Formula, Space group, Case, Method, Remark, Result
Tl (0001) coating on Ta2B (101) (CuAl2 type), -, -, ML-r²SCAN+rVV10, this method failed a lab check, work of separation W_sep 2.16 J m⁻²
SnSi2O6, "P42/mnm, tetragonal", -, ML-r²SCAN+U, -, bulk modulus B0 264 GPa
rubidium tin phosphide (RbSnP), "P63mc, hexagonal", (11-20) surface plane, ML-r²SCAN, -, valence band maximum below the vacuum level 2.93 eV
amorphous P0.76Si0.24Ox, -, -, ML-r²SCAN, a learned potential made the glass, dielectric constant κ (static) 4.77
Ga3Cu3Rh4Au intermetallic, "P1, triclinic", -, ML-r²SCAN, -, enthalpy of formation -0.34 eV per atom
zirconium magnesium germanide (ZrMgGe2), "I41/amd, tetragonal", -, ML-r²SCAN, -, plasma energy ħω_p 3.63 eV
Y4C2BiSb(210) slab, "P4/mbm, tetragonal", -, ML-r²SCAN, -, vacuum work function 3.28 eV
monolayer antimonene on Pb(100), -, -, ML-r²SCAN+rVV10 with HSE06 band edges, this method failed a lab check, Schottky barrier to the conduction band 0.68 eV
ordered Cd0.5Hg0.5Pt3O7, "R-3, rhombohedral", -, ML-r²SCAN, -, hole effective mass 3.5 m_0
MoN/4H-SiC (000-1) Schottky junction, -, -, ML-r²SCAN, -, interfacial energy σ -2.77 J m⁻²
bilayer MnAs2Te4, -, -, ML-r²SCAN+rVV10, this method failed a lab check, ideal work of separation 0.332 J m⁻²
RbEuF3, R-3c, -, ML-r²SCAN, -, plasma energy ħω_p 0.67 eV